Crystal & Symmetry & Theory & Predicted VBM–CBM gap [eV] \\
\hline
rhombohedral Sr$_{5}$Ti$_{19}$AlGa$_{2}$FeCo$_{7}$ & R3 & ML-DD-r2SCANH with spin-orbit coupling & 0.6 \\
orthorhombic K$_{2}$VCl$_{4}$ & Cmmm & ML-HSE06 & 4.1 \\
orthorhombic AlTi$_{15}$O$_{32}$ & Fmmm & ML-HSE06 & 0.0 \\
MgIn4(P2O7)4 & P1 & ML-HSE06 & 4.3 \\
monoclinic CZTS & Pm & ML-HSE06 & 0.6 \\
triclinic Ga$_{3}$Al$_{8}$BP$_{12}$ & P1 & ML-DD-RSH-CAM with spin-orbit coupling & 2.3 \\
triclinic Hg$_{8}$La$_{7}$PtTe$_{8}$S$_{8}$ & P1 & ML-HSE06 & 1.0 \\
orthorhombic Fr$_{2}$Na$_{2}$HgSeBr$_{10}$ & Cmmm & ML-DD-r2SCANH with spin-orbit coupling & 3.2 \\
monoclinic Ba$_{3}$CaHf$_{32}$O$_{56}$ & Pm & ML-HSE06 & 1.1 \\
orthorhombic K$_{2}$TeOF$_{4}$ & Cmcm & an ML model of an optimally tuned hybrid with spin-orbit coupling & 8.8 \\
monoclinic TlMgVCl$_{6}$ & C2/c & ML-HSE06 & 2.6 \\
Rb2Si3SnO9 & P-1 & ML-DD-r2SCANH & 8.1 \\